Approximate values: calculated results with some random noise added.

Next is WTe2 on WSTe (remark: this method failed a lab check: barrier for holes), where approximate r²SCAN+rVV10 with HSE06 band edges puts the valence band offset ΔE_v (positive if lower in WTe₂) at about 0.47 eV.
In the case of the hydrogen-oxygen pair (Hᵢ–O_As) in AlAs, the binding energy (O_As (q = +1) + Hᵢ (q = -1) ⇌ (O_As–Hᵢ) (q = 0), isolated defects minus complex) from approximate DFT-HSE06 is 1.82 eV.
Turning to Znᵢ migration in bixbyite O₃Y₂ (neutral) (remark: In r2SCAN a form with the displaced host atom further from the guest, or the host further rearranged, lies up to 0.4 eV below the lowest compact form), the approximate DFT-r2SCAN migration energy (E_m) for three-dimensional transport amounts to about 0.19 eV.
Evaluating the binding energy (neutral pair from neutral constituents, isolated defects minus complex) for the fluorine-carbon pair (FO–CO) in monoclinic HfO₂ with approximate DFT-HSE06 gives 3.1 eV.
What does approximate DFT-r2SCAN give for the ΔG_seg (bulk → GB) of the Cu host with Au solute at T = 450 K? about -0.2 eV.
